Estimated by a model fitted to DFT

According to ML-estimated DFT-HSE06, a complex of Fe incorporated on the Al sublattice and O incorporated on the N sublattice in wurtzite AlN has an Eb (positive if bound) for Fe_{Al}⁰ + O_{N}⁺¹ → (Fe_{Al}-O_{N})⁺¹ of 0.14 eV. According to ML-predicted DFT-HSE06, a complex of Li incorporated on the Hf sublattice and S incorporated on the O sublattice in monoclinic HfO2 (space group P2_1/c, monoclinic) has an Eb (positive if bound) for EF at midgap of 1.52 eV. At the ML-estimated DFT-HSE06 level, a complex of In incorporated on the Ga sublattice and Mo incorporated on the Ga sublattice in beta-Ga2O3 shows an Eb (positive if bound) for EF at midgap of -0.01 eV. According to ML-predicted DFT-HSE06, a complex of Mg incorporated on the Si sublattice and Y incorporated on the Si sublattice in alpha-quartz SiO2 (space group P3_221, trigonal) (remark: shallow levels aren't counted) has an acceptor ionization energy (0/-1) of 2.6 eV. According to surrogate DFT-HSE06, a complex of K incorporated on the Si sublattice and a Co interstitial in 3C-SiC (remark: shallow levels aren't counted) has an ε(+1/0) − Ev of 0.43 eV. According to ML-estimated DFT-HSE06, a complex of a Co interstitial and a Ni interstitial in diamond cubic Si (space group Fd-3m, cubic) has an Eb (positive if bound) for Co_{i}⁺¹ + Ni_{i}⁰ → (Co_{i}-Ni_{i})⁺¹ of 0.11 eV. At the ML-DFT-HSE06 level, a complex of Mo incorporated on the Zr sublattice and interstitial O in monoclinic ZrO2 (remark: shallow levels aren't counted) shows an ε(+2/0) − Ev of 1.82 eV. At the surrogate DFT-HSE06 level, Mg-vacancy-assisted migration of Mg-site Nb in MgO (space group Fm-3m, cubic) (rock-salt, q=+1) shows a migration barrier of 3.46 eV. At the ML-DFT-HSE06 level, a complex of Be incorporated on the Ga sublattice and N incorporated on the O sublattice in InGaZnO4 (space group P2/m, monoclinic) (an ordered alloy) (remark: shallow levels aren't counted) shows an ε(-1/-2) − Ev of 2.87 eV. At the ML-predicted DFT-HSE06 level, a complex of Cd incorporated on the Al sublattice and N incorporated on the O sublattice in corundum (Al2O3) shows an Eb (positive if bound) for EF at the CBM of -0.71 eV. According to ML-estimated DFT-HSE06, a complex of Na incorporated on the Ga sublattice and interstitial Ga in wurtzite GaN has an Eb (positive if bound) for Na_{Ga}⁻¹ + Ga_{i}⁺³ → (Na_{Ga}-Ga_{i})⁺² of 3.86 eV. At the ML-estimated DFT-r2SCAN level, Cr migration by the vacancy mechanism in TaC (space group Fm-3m) (rock-salt, on C's site, paired with a vacancy of C) shows a migration barrier of 4.33 eV. According to ML-predicted DFT-r2SCAN, Sn migration by the interstitial mechanism in YOF (space group R-3m) (rhombohedral, charge 0) has a migration barrier of 1.47 eV. At the ML-estimated DFT-HSE06 level, interstitial Be next to interstitial Fe in zinc-blende InP (space group F-43m) (remark: shallow levels aren't counted) shows an ε(+3/+2) − Ev of 0.22 eV. According to ML-estimated DFT-HSE06, interstitial H next to interstitial Na in wurtzite BeO (space group P63mc) has an Eb (positive if bound) for neutral pair from neutral constituents of 5.25 eV. At the estimated DFT-r2SCAN level, migration of the Mo interstitial in GaP (space group F-43m, cubic) (zinc-blende, q=+1) shows a migration barrier of 1.24 eV.